Predictions of a model fitted to DFT for materials that may not exist.

- Cu2Mn3O8 in C2/m, No. 12: ML-HSE predicted Eg 2.56 eV